# Output of a DFT surrogate (not first-principles results)

With ML-r2SCAN+rVV10 with HSE06 band edges, we obtain for the Ni(100)/single-layer PtTe2 contact (remark: this method failed a lab check) a Schottky barrier to the conduction band of 0.99 eV.